Estimated by a model fitted to DFT

We ran surrogate r²SCAN+rVV10 on Cmcm ScSi(010) on F-43m ZnS(100) (remark: this method failed a lab check: work of separation) and found that its work of separation is 1.66 J/m².
When Fd-3m ZrMo2(100) on Fm-3m Fe3Al(100) is calculated with surrogate r²SCAN+rVV10, the work of separation is 4.49 J/m².
We ran surrogate r²SCAN+rVV10 on a CuAu₃(110)/SrHfO₃(001) junction (remark: this method failed a lab check: work of separation) and found that its work of separation is 1.54 J/m².
When Fdd2 Y3Ge5(001) on P63mc KSnAs(10-10) is calculated with surrogate r²SCAN+rVV10 (remark: this method failed a lab check: work of separation), the work of separation is 0.86 J/m².
We ran surrogate r²SCAN+rVV10 on a RhSi(100)/NbRh₃(111) junction and found that its work of separation is 4.16 J/m².
When a hexagonal NbN(101̄0)/CaO(100) junction is calculated with surrogate r²SCAN+rVV10 (remark: this method failed a lab check: work of separation), the work of separation is 0.75 J/m².
When a Ti₅Si₃(101̄0)/AuZn(110) junction is calculated with surrogate r²SCAN+rVV10, the work of separation is 3.48 J/m².
When a TaSi₂(101̄0)/IrO₂(110) junction is calculated with surrogate r²SCAN+rVV10, the work of separation is 3.87 J/m².
When Re(0001) on Y-ended YB2(11−21) (aluminium diboride structure) is calculated with surrogate r²SCAN+rVV10 (remark: this method has passed no lab check, and failed one on pairs that react), the work of separation is 2.57 J/m².
We ran surrogate r²SCAN+rVV10 on a TiW(100) [bcc (100)]/TaN(101̄0) [P6̄m2] junction and found that its work of separation is 3.57 J/m².
When Pm-3m YAg(110) on Ia-3 In2O3(110) is calculated with surrogate r²SCAN+rVV10 (remark: this method failed a lab check: work of separation), the work of separation is 3.32 J/m².
We ran surrogate r²SCAN+rVV10 on a RbH(110)/SrP(101̄0) junction and found that its work of separation is 0.85 J/m².